{"formula": "B₄AlGe₃N₈", "sg": "P1, #1", "case": "neutral N monovacancy (V_N), under nitrogen-rich conditions", "xc": "ML-r2SCAN", "formation energy [eV]": 4.21}
{"formula": "TiNb₄Ir₅", "sg": "R3m, #160", "case": "(101̄1) facet", "xc": "ML-r2SCAN", "surface energy [J/m²]": 2.55}
{"formula": "bismuth oxychloride monolayer contacted by aluminum(111)", "xc": "ML-r2SCAN+rVV10", "unrelaxed work of separation [J/m²]": 0.26}
{"formula": "amorphous Co₀.₆₉W₀.₃₁", "xc": "ML-r2SCAN", "remark": "a learned potential made the glass", "density [g/cm³]": 13.16}
{"formula": "alpha-chromium metal", "case": "Ag at infinite dilution", "xc": "ML-r2SCAN", "heat of solution from its element [eV]": 1.91}
{"formula": "Sn₅Se₆", "sg": "C2/m, #12", "case": "(1 0 0) facet", "xc": "ML-r2SCAN", "work function [eV]": 4.74}
{"formula": "RaGa₄O₇", "sg": "Pnma, #62", "xc": "ML-r2SCAN", "shear modulus [GPa]": 27.6}
{"formula": "Ho8Bi3O8Te", "sg": "C2/m", "xc": "ML-r2SCAN", "remark": "without LO-TO splitting", "highest zone-center phonon [cm⁻¹]": 587}
{"formula": "ErBiOS₂", "sg": "P2₁/m, #11", "case": "(0 0 1) facet", "xc": "ML-r2SCAN+D4", "surface energy [J/m²]": 0.34}
{"formula": "Mn₂NiTe₄ (2L)", "xc": "ML-r2SCAN+rVV10", "remark": "this method failed a lab check", "work of separation [J/m²]": 0.499}
{"formula": "MoSSe monolayer (S side down) contacted by ruthenium(112̄0)", "xc": "ML-r2SCAN+rVV10 with HSE06 band edges", "remark": "this method failed a lab check", "electron barrier [eV]": 0.85}
{"formula": "amorphous Ta₀.₄₁Si₀.₂₇K₀.₂₂Mg₀.₁O₁.₇₈", "xc": "ML-r2SCAN+rVV10", "remark": "a learned potential made the glass", "formation energy [eV/atom]": -2.94}